Estimates for ideal, clean interfaces

Crystal  Functional  Remark  Result
Co(0001)–Ti-terminated Ti2SnC(0001) (211 MAX type) interface  ML-estimated r2SCAN+rVV10  this method has passed no lab check, and failed one on pairs that react  reversible work per unit area to separate the interface into two free surfaces 4.9 J m-2
bcc Nb(100) on orthorhombic HfSi(110)  ML-estimated r2SCAN+rVV10  -  work per unit area to separate the interface into two free surfaces 3.6 J m-2
cubic ZrO2(110) on rhombohedral RbIO3(11-20)  ML-estimated r2SCAN+rVV10  -  work per unit area to separate the interface into two free surfaces 1.3 J m-2
hexagonal Be(0001) on cubic La(100)  ML-estimated r2SCAN+rVV10  -  work per unit area to separate the interface into two free surfaces 2.6 J m-2
zinc-blende ZnTe(110) on monoclinic ZrO2(11-1)  ML-estimated r2SCAN+rVV10  -  work per unit area to separate the interface into two free surfaces 0.5 J m-2
Cmcm YSi(111) on P42/n Zr3Ge(100)  ML-estimated r2SCAN+rVV10  -  work per unit area to separate the interface into two free surfaces 2.5 J m-2
Pd(111)–SnO2(101) (rutile type) interface  ML-estimated r2SCAN+rVV10  this method failed a lab check: a work of adhesion's change between two substrates  reversible work per unit area to separate the interface into two free surfaces 1.7 J m-2
L12 ThRh3(111) on hexagonal Pt2B(0001)  ML-estimated r2SCAN+rVV10  -  work per unit area to separate the interface into two free surfaces 4 J m-2
tetragonal CuAl2(110) on rhombohedral GeSb2Te4(0001)  ML-estimated r2SCAN+rVV10  this method failed a lab check: work of separation  work per unit area to separate the interface into two free surfaces 0.7 J m-2
Ba(110)–TiSi2(001) (C54 structure) interface  ML-estimated r2SCAN+rVV10  this method has passed no lab check, and failed one on pairs that react  reversible work per unit area to separate the interface into two free surfaces 1.6 J m-2
413 MAX phase AlTi4N3(0001) on hexagonal Hf5Ge3(0001)  ML-estimated r2SCAN+rVV10  -  work per unit area to separate the interface into two free surfaces 4.1 J m-2
monoclinic HfZrO4(001) [ferroelectric hafnia (100)] on rock-salt HoN(100)  ML-estimated r2SCAN+rVV10  -  work per unit area to separate the interface into two free surfaces 1.7 J m-2
hcp Tl(0001) on orthorhombic Sr3P4(010)  ML-estimated r2SCAN+rVV10  this method failed a lab check: work of separation  work per unit area to separate the interface into two free surfaces 0.7 J m-2
tetragonal Sr2Nb5O9(001) on tetragonal SrNb4O6(001)  ML-estimated r2SCAN+rVV10  -  work per unit area to separate the interface into two free surfaces 2.6 J m-2
P42/mnm MoO2(100) on R-3c Al2O3(11-23)  ML-estimated r2SCAN+rVV10  this method failed a lab check: work of separation  work per unit area to separate the interface into two free surfaces 1.7 J m-2
rock-salt LiI(100) on cubic GeTe(100)  ML-estimated r2SCAN+rVV10  -  work per unit area to separate the interface into two free surfaces 0.4 J m-2
rhombohedral NdAlO3(11-20) on half-Heusler YNiSb(110)  ML-estimated r2SCAN+rVV10  -  work per unit area to separate the interface into two free surfaces 1.4 J m-2
cation-ordered rock-salt Li3NbO4(110) on cubic HfO2(110)  ML-estimated r2SCAN+rVV10  -  work per unit area to separate the interface into two free surfaces 1.1 J m-2
cubic FeNi3(100) on antifluorite Na2Te(111)  ML-estimated r2SCAN+rVV10  this method failed a lab check: work of separation  work per unit area to separate the interface into two free surfaces 0.9 J m-2
C15 HfMo2(100) on cubic SrMg(100)  ML-estimated r2SCAN+rVV10  -  work per unit area to separate the interface into two free surfaces 2.8 J m-2
bcc Na(100) on marcasite-type NiSb2(101)  ML-estimated r2SCAN+rVV10  -  work per unit area to separate the interface into two free surfaces 1.2 J m-2
P42/mnm RuO2(100) on Pnma NiSi(001)  ML-estimated r2SCAN+rVV10  -  work per unit area to separate the interface into two free surfaces 2.6 J m-2
cubic Nb3Sn(110) on cubic SiGe(110)  ML-estimated r2SCAN+rVV10  this method failed a lab check: work of separation  work per unit area to separate the interface into two free surfaces 4.3 J m-2
rhombohedral RbNdS2(10-14) on cubic CsAu(110)  ML-estimated r2SCAN+rVV10  -  work per unit area to separate the interface into two free surfaces 0.4 J m-2
tetragonal Ta2B(101) on tetragonal Ta2Se(001)  ML-estimated r2SCAN+rVV10  -  work per unit area to separate the interface into two free surfaces 1.9 J m-2
cubic CdF2(110) on orthorhombic ZnGeN2(100)  ML-estimated r2SCAN+rVV10  -  work per unit area to separate the interface into two free surfaces 1.8 J m-2
orthorhombic NbB(111) on β′-TaRu(110)  ML-estimated r2SCAN+rVV10  -  work per unit area to separate the interface into two free surfaces 5.2 J m-2
monoclinic Ta2Te3(20-1) on cubic Co2MnGa(110)  ML-estimated r2SCAN+rVV10  -  work per unit area to separate the interface into two free surfaces 1.1 J m-2
cubic ZrOS(110) on cubic BaO(100)  ML-estimated r2SCAN+rVV10  -  work per unit area to separate the interface into two free surfaces 1 J m-2
R-3m PdCoO2(0001) on Cmcm Pd3S(001)  ML-estimated r2SCAN+rVV10  -  work per unit area to separate the interface into two free surfaces 3.5 J m-2
CsCl-type SmRh(111) on fcc Pb(110)  ML-estimated r2SCAN+rVV10  -  work per unit area to separate the interface into two free surfaces 2 J m-2
tetragonal NbPd3(112) on rhombohedral Al2O3(0001)  ML-estimated r2SCAN+rVV10  this method failed a lab check: work of separation  work per unit area to separate the interface into two free surfaces 1.7 J m-2